Properties predicted by machine learning for real and hypothetical materials (not simulated directly):

- NiRuAs4 (P2/m): ML-DFT (r2SCAN) universal anisotropy 1.39
- Ga2S3 (I41md): ML-r²SCAN+rVV10 and r²SCAN maximum longitudinal piezoelectric coefficient d_33* 1.6 pC/N
- NbPt12Al3 (P4/mmm): ML-DFT (r2SCAN) C11 351 GPa
- LiZnN (F-43m), nitrogen-on-lithium antisite defect (NLi), at the defect's most favorable μ limit: ML-r²SCAN with HSE06 band edges (remark: further charges may be stable) defect formation energy at the valence band maximum (q = 0) 4.27 eV
- V6MoRu (Amm2): ML-DFT (r2SCAN) energy of the lowest plasmon mode 10.9 eV
- Co2SiSe4 (P321): ML-r²SCAN+rVV10 absolute spin polarisation at the Fermi level 5.4 %
- Y2NbIr2In3 (Amm2): ML-DFT (r2SCAN) absorption cross section per unit volume of a small sphere in water from 400 to 700 nm 13.9 μm²/μm³
- cubic ThO2, (331) surface plane: ML-DFT (r2SCAN) energy of occupied surface states above the valence band maximum 0.242 eV
- SrAu6As4 (P-6m2): ML-DFT (r2SCAN) imaginary dielectric function ε_2 (interband only) at 1 eV 34.8
- In0.875Al0.125P/InAs0.0625P0.9375 heterostructure grown on In0.125Al0.875As(001): ML-HSE06+SOC estimated energy gap of In0.875Al0.125P 1.70 eV
- Ga12Co10NiAg (P63/mcm): ML-DFT (r2SCAN) R(450 nm) 42.0 %
- RbTlGeOSe2 (C2/m): ML-r²SCAN+rVV10 CB1–CB2 separation 0.53 eV